ML-r2SCAN+rVV10 gives Ge5H5NOS (Pna2_1, No. 33) a hole effective mass of 1.2 mₑ.
ML-r2SCAN+rVV10 with HSE06 band edges predicts that a vacant zinc site in ZnS (zinc sulfide) (P3_221, No. 154) (in the growth limit that most favours this defect) (remark: further charges may be stable) has a formation energy for EF in the middle of the band gap of 0.7 eV.